ML estimates for materials that may not exist.

| Formula | Method | Remark | Estimated Tauc bandgap E$_{g}$ [eV] |
|---|---|---|---|
| Al$_{19.8}$B$_{15.5}$Ge$_{7.7}$O$_{34.2}$N$_{22.8}$ glass | ML-r²SCAN with HSE06's shift | a learned potential made the glass; this method failed a lab check | 4.51 |